# A fitted model's guesses for real and hypothetical materials (not first-principles results)

Calculations on Na2Ta3AsRuN2 (P6_3/mmc) with ML-r²SCAN yield a ħω_p of 3.49 eV. With ML-r²SCAN, we obtain for Sc2IrSi (P4/mmm) a ħω_p of 4.60 eV. Calculations on Pt3MoIn6Nb2Zr4 (Pm) with ML-r²SCAN yield a ħω_p of 2.33 eV. Calculations on CoFeMg2Ge2 (Ibam) with ML-r²SCAN yield a ħω_p of 1.99 eV. Calculations on Ti3Li9Si3GeN8 (P6_3/mmc) with ML-r²SCAN yield a ħω_p of 2.79 eV. Calculations on La4Os2Br5 (Immm) with ML-r²SCAN+rVV10 yield a ħω_p of 1.34 eV. With ML-r²SCAN, we obtain for Lu3Sc2S7 (C2/m) a ħω_p of 2.28 eV. Calculations on ZnRu14Cr (Cmmm) with ML-r²SCAN yield a ħω_p of 4.77 eV.